Estimates for ideal, clean interfaces

[ML-r2SCAN+rVV10] trigonal PtSe2 (0001)/rhombohedral BaTiF6 (01-12) stack (remark: this method failed a lab check: work of separation): ideal work of separation (W_sep) = 0.2 J/m^2
[ML-r2SCAN+rVV10] tetragonal Ba2ZnN2 (001)/triclinic Nb2Se9 (010) stack: ideal work of separation (W_sep) = 0.8 J/m^2
[ML-r2SCAN+rVV10] anti-ThCr2Si2-type Gd2BiO2 (001)/tetragonal Mo2B (001) stack: ideal work of separation (W_sep) = 3.5 J/m^2
[ML-r2SCAN+rVV10] P6322 Ni3N(10-11) on I41/amd Sn(110): ideal work of separation (W_sep) = 3.4 J/m^2
[ML-r2SCAN+rVV10] cubic Mo3Ge (110)/hcp Lu (10-11) stack: ideal work of separation (W_sep) = 3.8 J/m^2
[ML-r2SCAN+rVV10] fcc Ag (100)/cubic V3Ge (100) stack: ideal work of separation (W_sep) = 2.5 J/m^2
[ML-r2SCAN+rVV10] C49 ZrSi2 (010)/cubic Fe3O4 (100) stack: ideal work of separation (W_sep) = 2.6 J/m^2
[ML-r2SCAN+rVV10] I4/mcm Zr2Si(001) on Fm-3m LaSb(100): ideal work of separation (W_sep) = 2.1 J/m^2
[ML-r2SCAN+rVV10] cubic LaPt2 (110)/cubic NaCl (110) stack (remark: this method failed a lab check: work of separation): ideal work of separation (W_sep) = 0.9 J/m^2
[ML-r2SCAN+rVV10] P63/mmc NiAs(10-10) on C2/m HgCdO2(100) (remark: this method failed a lab check: work of separation): ideal work of separation (W_sep) = 0.7 J/m^2
[ML-r2SCAN+rVV10] P63/mmc Mg(0001) on Fm-3m SrCl2(110) (remark: this method failed a lab check: work of separation): ideal work of separation (W_sep) = 0.2 J/m^2
[ML-r2SCAN+rVV10] cubic Li2Se (110)/hexagonal MoTe2 (0001) stack: ideal work of separation (W_sep) = 0.3 J/m^2
[ML-r2SCAN+rVV10] hexagonal LaCu2 (10-11)/tetragonal ZrH2 (112) stack: ideal work of separation (W_sep) = 1.8 J/m^2
[ML-r2SCAN+rVV10] rhombohedral Ni3S2 (10-11)/C49 ZrSi2 (010) stack: ideal work of separation (W_sep) = 2.9 J/m^2
[ML-r2SCAN+rVV10] P42/mnm MoO2(100) on Fm-3m Fe3Al(100): ideal work of separation (W_sep) = 2.9 J/m^2
[ML-r2SCAN+rVV10] I-42d ZnSiAs2(100) on F-43m ZnS(100): ideal work of separation (W_sep) = 0.6 J/m^2
[ML-r2SCAN+rVV10] hexagonal WSe2 (0001)/orthorhombic MgB4 (100) stack: ideal work of separation (W_sep) = 0.5 J/m^2
[ML-r2SCAN+rVV10] tetragonal BaTiO3 (210)/cubic NbRuSb (110) stack: ideal work of separation (W_sep) = 1.7 J/m^2
[ML-r2SCAN+rVV10] LiYF4 (101) with a K (110) overlayer (remark: this method failed a lab check: a work of adhesion's change between two substrates): separation work = 0.4 J/m^2
[ML-r2SCAN+rVV10] fcc Ag (110)/rhombohedral MgTiO3 (10-14) stack (remark: this method failed a lab check: work of separation): ideal work of separation (W_sep) = 0.8 J/m^2
[ML-r2SCAN+rVV10] I4/mcm Ir3Si(001) on Cmcm CrB(010): ideal work of separation (W_sep) = 5.4 J/m^2
[ML-r2SCAN+rVV10] orthorhombic VB (010)/orthorhombic V2B3 (010) stack: ideal work of separation (W_sep) = 8.3 J/m^2
[ML-r2SCAN+rVV10] tetragonal InGaP2 (100) [zincblende (110)]/rhombohedral Ba3As2O8 (0001) stack: ideal work of separation (W_sep) = 0.3 J/m^2
[ML-r2SCAN+rVV10] TaN-terminated tungsten carbide-structured TaN (10−11) with an Os (0001) overlayer (remark: this method has passed no lab check, and failed one on pairs that react): separation work = 4.1 J/m^2
[ML-r2SCAN+rVV10] hexagonal ZrB2 (0001)/hexagonal Mg (0001) stack: ideal work of separation (W_sep) = 4.1 J/m^2
[ML-r2SCAN+rVV10] Pm-3m VTc(110) on R-3m TlBiS2(01-12) (remark: this method failed a lab check: work of separation): ideal work of separation (W_sep) = 2.3 J/m^2
[ML-r2SCAN+rVV10] La(111) on Ti2N(110) (anti-rutile structure) (remark: this method has passed no lab check, and failed one on pairs that react): separation work = 2.5 J/m^2
[ML-r2SCAN+rVV10] tetragonal FePt (001)/tetragonal YSi2 (103) stack: ideal work of separation (W_sep) = 4.9 J/m^2
[ML-r2SCAN+rVV10] Pb(111) on NiSi2(110) (fluorite structure) (remark: this method has passed no lab check, and failed one on pairs that react): separation work = 1.2 J/m^2
[ML-r2SCAN+rVV10] hexagonal Ti (10-11)/trigonal Ta2C (0001) stack: ideal work of separation (W_sep) = 5.1 J/m^2
[ML-r2SCAN+rVV10] fcc Pt (110)/AlB2-type YSi2 (10-11) stack: ideal work of separation (W_sep) = 4.5 J/m^2
[ML-r2SCAN+rVV10] Fm-3m LaSb(100) on R-3c LaAlO3(01-12) (remark: this method failed a lab check: work of separation): ideal work of separation (W_sep) = 1 J/m^2